ML estimates for materials that may not exist (not calculations):

According to ML-r²SCAN, Nb₄Si₆Ir₃Ru in #47 (remark: without LO-TO splitting) has a highest-frequency Γ mode without LO–TO splitting of 436 cm^-1.

At the ML-r²SCAN level, Mg₇Zr₃Ti₆ZnCu₃ in #6 shows an incompressibility of 77 GPa.

At the ML-r2SCAN+rVV10 level, the TaC (001)–CoAl (110) interface (remark: this method failed a lab check) shows a reversible work per unit area to separate the interface into two free surfaces of 2.77 J m-2.

According to ML-r2SCAN+rVV10 with HSE06 band edges, the TiO2-ended BaTiO₃ (001)–Au (001) interface has a Schottky barrier Φn of 0.38 eV.

At the ML-r²SCAN level, BeSe(11-20) surface in #186 (from the bulk band edges) shows a valence band maximum below the vacuum level of 6.06 eV.

At the ML-r²SCAN level, the neutral point defect V_Y in YNbO₄ in #2 (Y-rich) shows a formation energy of 14.46 eV.

According to ML-r2SCAN+rVV10 with HSE06 band edges, the BaF₂ (110)–TiAl (101) interface has a Schottky barrier Φn of 2.37 eV.

According to ML-r2SCAN+rVV10, amorphous Si42Al34Ti24 oxide (remark: a learned potential made the glass) has a formation energy per atom (E_form) of -3.09 eV per atom.

At the ML-r²SCAN level, Cd₈Sn₄Ge₄BiP₁₅ in #1 shows a static dielectric constant ε0 of 14.9.

At the ML-r²SCAN level, the neutral point defect V_O in Ba₂MnTiO₅ in #46 (O-rich) shows a formation energy of 5.37 eV.

According to ML-r2SCAN+rVV10, Fm-3m Ca(100) on I4/mmm ZrAl3(001) (remark: this method failed a lab check) has a work per unit area to separate the interface into two free surfaces of 1.72 J m-2.

According to ML-r²SCAN, 4H-SiC (0001) covered by Ni₂Ga₃ has an energy per unit interface area of 1.89 J m-2.

At the ML-r2SCAN+rVV10 level, amorphous BH (atomic ratio B:H = 72:28, 1.725 g/cm3) (remark: a learned potential made the glass) shows a Young's modulus of 141 GPa.

According to ML-r2SCAN+U, MgTi₂ZnP₄O₁₆ in #156 has an estimated bandgap of 2.96 eV.

According to ML-r2SCAN+rVV10, amorphous Ta14Te86 (remark: a learned potential made the glass) has a formation energy per atom (E_form) of -0.05 eV per atom.

At the ML-RPBE level, Al₁₁Fe₄Au(21-31) surface in #162 shows a RPBE adsorption energy of OOH of 2.34 eV.